Approximate values from a learned model for possibly hypothetical materials (not simulated directly).

BaAg2GeF8 in P2/m by ML-HSE → predicted energy gap 3.8 eV
V$_2$OCl$_3$ in Imma by ML-HSE → predicted energy gap 1.5 eV
Sr$_{12}$MgAg$_5$ in Immm by ML-HSE → predicted energy gap 0.0 eV
AuAsSb$_2$ in C2/m by ML-HSE → predicted energy gap 0.0 eV
Pu$_4$Zn$_7$CdI$_4$F$_{28}$ in P$\bar{1}$ by ML-HSE → predicted energy gap 1.2 eV
Mg$_{16}$ReSi$_{15}$N$_{32}$ in P1 by ML-HSE → predicted energy gap 2.0 eV
Sr$_3$Al$_2$Ge$_4$Se$_6$ in P$\bar{1}$ by ML-HSE → predicted energy gap 0.9 eV
GdTmO$_3$ in Pnma by ML-HSE (remark: 4f levels left out) → predicted energy gap 6.3 eV
K$_{10}$Zn$_4$O$_9$ in P$\bar{1}$ by ML-HSE → predicted energy gap 3.0 eV
MoBr$_6$ in R$\bar{3}$ by ML-HSE → predicted energy gap 0.8 eV
C12H18N4O in P-1 by ML-HSE → predicted energy gap 4.3 eV
SrLaON in R3m by ML-HSE → predicted energy gap 2.7 eV
CaEu(OH)$_2$I$_2$ in Cm by ML-HSE → predicted energy gap 2.8 eV
Ca$_2$Sc$_2$O$_5$ in Pna2$_1$ by ML-HSE → predicted energy gap 5.4 eV
Rb$_2$Li$_2$GeS$_4$ in C2/c by ML-HSE → predicted energy gap 3.8 eV
Al$_5$Zn$_2$SiSnN$_9$ in P2$_1$ by ML-HSE → predicted energy gap 4.1 eV
NaKNiF6 in P-31c by ML-HSE → predicted energy gap 4.5 eV
V$_{11}$Ta$_5$O$_{28}$ in Pm by ML-HSE → predicted energy gap 1.6 eV
Si$_2$SbAs$_3$ in Pbam by ML-HSE → predicted energy gap 1.5 eV
YMn₂AlO₂(BO₃)₂ in P2₁/c by ML-HSE → predicted energy gap 4.4 eV
Cr$_{10}$Sn$_3$O$_{16}$ in C2/m by ML-HSE → predicted energy gap 2.0 eV
Y2Sc4Ag9Sb9 in Pm by ML-HSE → predicted energy gap 0.0 eV
Cu11Si3PtAu8 in Pbcm by ML-HSE → predicted energy gap 0.0 eV
BeZnCd2Se4 in I-43m by ML-HSE → predicted energy gap 2.3 eV